ML-HSE06 with spin–orbit coupling gives the junction between InAs1−xPx (x = 0.75) and AlSb on AlSb(001) (remark: this method failed a lab check) an electron barrier from the first layer into the second of 1.2 eV.